Surrogate-model predictions

1. P-3m1 MgBe2N2(0001) with a P6_3/mmc Ta2AlC(0001) overlayer: ML-predicted r2SCAN+rVV10 (remark: this method failed a lab check: work of separation) ideal work of separation (W_sep) 4.09 J m⁻²
2. Fd-3m LaRh2(100) with a Pm-3m ErMg(100) overlayer: ML-predicted r2SCAN+rVV10 ideal work of separation (W_sep) 3.36 J m⁻²
3. F-43m ScNiSb(110) with an I4/m Nb5Se4(100) overlayer: ML-predicted r2SCAN+rVV10 (remark: this method failed a lab check: work of separation) ideal work of separation (W_sep) 1.23 J m⁻²
4. Pm-3m TiRe(100) on Pmmn Cu3Sn(001): ML-predicted r2SCAN+rVV10 ideal work of separation (W_sep) 3.43 J m⁻²
5. P2_1/m MoTe2(001) with a Cmcm SrSn(111) overlayer: ML-predicted r2SCAN+rVV10 ideal work of separation (W_sep) 0.8 J m⁻²
6. P-4m2 InGaP2(001) [zincblende (100)] with an I4/mcm W2B(001) overlayer: ML-predicted r2SCAN+rVV10 (remark: this method failed a lab check: work of separation) ideal work of separation (W_sep) 3.68 J m⁻²
7. Ca(001) bonded to rock salt-type BaO(110): ML-predicted r2SCAN+rVV10 (remark: this method failed a lab check: a work of adhesion's change between two substrates) separation work 1.02 J m⁻²
8. Cmc2_1 ZrGeTe4(010) with a Fddd Sc2Se3(001) overlayer: ML-predicted r2SCAN+rVV10 ideal work of separation (W_sep) 0.35 J m⁻²